Neural-network predictions (not first-principles results)

[ML-r2SCAN+rVV10 with HSE06 band edges] AuAl2(111)–single-layer BiOBr interface (remark: this method failed a lab check): electron barrier = -0.5 eV
[ML-r2SCAN+rVV10 with HSE06 band edges] Ru(11-20)–single-layer PtSe2 interface (remark: this method failed a lab check): electron barrier = 1.5 eV
[ML-r2SCAN+rVV10 with HSE06 band edges] HfSiS–single-layer PtTe2 interface (remark: this method failed a lab check): electron barrier = 0.8 eV
[ML-r2SCAN+rVV10 with HSE06 band edges] monolayer PtS2 on Co(0001) (remark: this method failed a lab check): electron barrier = 1.2 eV
[ML-r2SCAN+rVV10 with HSE06 band edges] Ga(010)–single-layer WSi2N4 interface (remark: this method failed a lab check): electron barrier = 1.4 eV
[ML-r2SCAN+rVV10 with HSE06 band edges] In(001)–single-layer SnS interface (remark: this method failed a lab check): electron barrier = 0.8 eV
[ML-r2SCAN+rVV10 with HSE06 band edges] monolayer MoS2 on Ru(0001) (remark: this method failed a lab check): electron barrier = 0.7 eV
[ML-r2SCAN+rVV10 with HSE06 band edges] monolayer α-In2Se3 (octahedral In down) on NbN(100) (remark: this method failed a lab check): electron barrier = -0.4 eV